At the ML-r2SCAN+rVV10 level, Al2O3-TiO2-WO3 glass (43.9 mol% Al2O3 and 11.5 mol% WO3, balance TiO2) (remark: a learned potential made the glass) shows a formation energy per atom of -3.13 eV atom⁻¹. At the ML-r2SCAN+rVV10 level, amorphous Al38In33Zn15Sn14 oxide (remark: a learned potential made the glass) shows a formation energy per atom of -2.28 eV atom⁻¹. According to ML-r2SCAN+rVV10, amorphous Sn56Ge35Ga9 oxide (remark: a learned potential made the glass) has a formation energy per atom of -1.71 eV atom⁻¹. According to ML-r2SCAN, glassy B14Co71Si15 (remark: a learned potential made the glass) has a formation energy per atom of -0.06 eV atom⁻¹. According to ML-r2SCAN+rVV10, amorphous Zr72Bi28 oxide (remark: a learned potential made the glass) has a formation energy per atom of -3.08 eV atom⁻¹. According to ML-r2SCAN+rVV10, Zr0.63B0.37OxNy glass (N/(N+O) = 0.69) (remark: a learned potential made the glass) has a formation energy per atom of -1.98 eV atom⁻¹. At the ML-r2SCAN+rVV10 level, amorphous B55N23H11Al11 at 1.953 g/cm³ (remark: a learned potential made the glass) shows a formation energy per atom of -0.46 eV atom⁻¹. At the ML-r2SCAN+rVV10 level, amorphous Hf69Zr18Y13 oxynitride with 50% N (remark: a learned potential made the glass) shows a formation energy per atom of -2.71 eV atom⁻¹. According to ML-r2SCAN, glassy Al22B10Co55Si13 (remark: a learned potential made the glass) has a formation energy per atom of -0.19 eV atom⁻¹. According to ML-r2SCAN, glassy Si15W53Y17Zr15 (remark: a learned potential made the glass) has a formation energy per atom of 0.11 eV atom⁻¹. According to ML-r2SCAN, glassy B34Ta4W62 (remark: a learned potential made the glass) has a formation energy per atom of 0.05 eV atom⁻¹. According to ML-r2SCAN+rVV10, amorphous Zn52Si24Ge15W9 oxide (remark: a learned potential made the glass) has a formation energy per atom of -2.09 eV atom⁻¹.